1. monoclinic MgIn4Ga10Ir5W4 [No. 12]: ML-r²SCAN average speed of sound 2.58 km/s
2. cubic Sr2Ca6CoAg [No. 225]: ML-r²SCAN speed of sound (longitudinal) 3.81 km/s
3. tetragonal GdFe7AgRu2 [No. 139]: ML-r²SCAN volume magnetization μ_0M 0.555 T
4. monoclinic K4Be5Te6Se5 [No. 4]: ML-r2SCAN+rVV10 predicted minimum vertical band gap in the presence of SOC 1.38 eV